Estimates, from a fitted model

"Mg0.3Mn0.7SiN2","ML-estimated energy gap","3.8 electronvolts"
"Pt4As1.16N0.84Br3","ML-estimated energy gap","1.7 electronvolts"